Estimated by a model fitted to DFT

crystal, theory, remark, interfacial work of separation [J/m^2]
Fm-3m Ir(111) on Ccce AuSn4(001), estimated r2SCAN+rVV10, -, 2.48
yttrium fluoride (010) [Pnma] grown on ScPdSb (110) [F-43m], estimated r2SCAN+rVV10, -, 0.78
cobalt aluminide (110) [Pm-3m] grown on cadmium bromide (0001) [P6_3mc], estimated r2SCAN+rVV10, this method failed a lab check: work of separation, 0.19
P63/mmc Ru(0001) on R-3c GaBO3(10-11), estimated r2SCAN+rVV10, this method failed a lab check: work of separation, 1.15
Ni2In3 (10-10) [P-3m1] grown on copper(II) sulfide (0001) [P6_3/mmc], estimated r2SCAN+rVV10, -, 1.7
TbZn (110) [Pm-3m] grown on iridium triarsenide (110) [Im-3], estimated r2SCAN+rVV10, this method failed a lab check: work of separation, 2.88
chromium (110)/magnesium tungstate (−111) (wolframite structure) interface, estimated r2SCAN+rVV10, this method failed a lab check: a work of adhesion's change between two substrates, 1.86
Fm-3m Co2MnGa(110) on Pnma Cr3C2(001), estimated r2SCAN+rVV10, -, 4.6